Machine-learning estimates, not calculations

| compound | functional | work of separation [J/m2] |
|---|---|---|
| P6/mmm TiB2(0001) on top of Pnma PtSi(101) | surrogate r2SCAN+rVV10 | 4.72 |
| Pbam Y4C5(010) on top of P-3m1 TiSe2(0001) | surrogate r2SCAN+rVV10 | 1.56 |